Machine-learning estimates for real and hypothetical materials (not first-principles results)

compound; symmetry; functional; remark; predicted electronic band gap [eV]
Fr₃RbY₄Se₂S₆; C222₁; ML-HSE; -; 2.78
SrSb3; P4/mmm; ML-HSE; -; 0.00
potassium lithium lead iodide (K₅LiPb₃I₁₂); P1; ML-HSEsol; -; 3.34
Bi₂O₂BrF; P4mm; ML-DD-r2SCANH with spin-orbit coupling; -; 3.44
NiGe₂Sn₂O₇; R3̄; ML-HSE; -; 3.14
iron molybdenum oxide (Fe₆MoO₁₂); P2₁3; ML-HSE; -; 3.10
Fr₇K₇Tl₂Hg₈Te₈; P6₃; ML-HSE; -; 1.42
rubidium strontium tin fluoride (RbSr₃Sn₃F₁₉); P4₂/mcm; ML-HSE; -; 7.34
cesium rubidium protactinium selenide (Cs₂RbPaSe₄); P2/m; ML-HSE; -; 2.11
erbium manganese oxide (Er₇Mn₈O₂₄); Pm; ML-HSE; 4f levels left out; 0.57
Ba₅O₄Te; P1; ML-HSE; -; 2.79
K9Na2LiO12; I422; ML-HSE; -; 3.92
vanadium manganese oxide (V₂Mn₃O₈); Pmn2₁; ML-HSE; -; 2.88
intermetallic Ca₂Al₂₄Ni₃Mo₉; P6mm; ML-HSE; -; 0.00
Cs₂S₄O₉; I4̄2d; ML-HSE; -; 5.23
potassium molybdenum bromide (K₃Mo₂Br₉); P6₃/m; ML-HSE; -; 3.09
Ga₄SnSb₂Te; I4̄; ML-HSE06+D3; -; 0.73
Ga₂Br₂Cl; P1̄; ML-HSE; -; 3.10
Sr3ZnSi2; P21/c; ML-HSE; -; 0.70
Li₄RaB₂N₄; C2/c; ML-HSE; -; 3.94
cesium copper calcium sulfide (Cs₅CuCa₂S₈); Immm; ML-GW (G₀W₀@HSE06); -; 2.34
Nb₂TeSI₆; P1; ML-HSE; -; 1.51
K6VS6; R-3m; ML-HSE; -; 1.01
zinc copper hydride (ZnCuH₄); I4₁/amd; ML-HSE; -; 0.00